# A fitted model's guesses for possibly hypothetical materials

a-Ge–Sb–Te–Se (21 at.% Ge, 5 at.% Sb, 25 at.% Te and 49 at.% Se) | an ML model of a learned potential | dens. 4.6 g/cc